Calculated results with some random noise added

{"compound": "β-Ga2O3", "system": "defect pair of a substitutional Ge impurity at the Ga site and a substitutional Zn impurity at the Ga site (Ge_Ga–Zn_Ga)", "method": "approximate HSE06 hybrid DFT", "pairing energy (Ge_Ga• + Zn_Ga′ -> (Ge_Ga-Zn_Ga)×, isolated defects minus complex) [eV]": 0.82}
{"compound": "monoclinic HfO2", "space_group": "P21/c, no. 14", "system": "defect pair of a substitutional Ba impurity at the Hf site and a substitutional Ba impurity at the Hf site (Ba_Hf–Ba_Hf)", "method": "approximate HSE06 hybrid DFT", "remark": "the host may rearrange around Ba_Hf(0)", "pairing energy (Ba_Hf× + Ba_Hf× -> (Ba_Hf-Ba_Hf)×, isolated defects minus complex) [eV]": 1.89}
{"compound": "C", "space_group": "Fd-3m", "system": "Mg on C's site next to Sn on C's site", "method": "approximate HSE06 hybrid DFT", "pairing energy (neutral pair from neutral constituents, isolated defects minus complex) [eV]": 5.44}
{"compound": "zircon-type HfSiO4", "system": "defect pair of a substitutional F impurity at the O site and a substitutional Ti impurity at the Hf site (F_O–Ti_Hf)", "method": "approximate HSE06 hybrid DFT", "pairing energy (neutral pair from neutral constituents, isolated defects minus complex) [eV]": 3.26}